Crystal & Theory & Remark & Electron barrier [eV] \\
\hline
MoNi4 on ZnTe(001) & ML-r2SCAN with HSE06 band edges & this method failed a lab check & 1.5 \\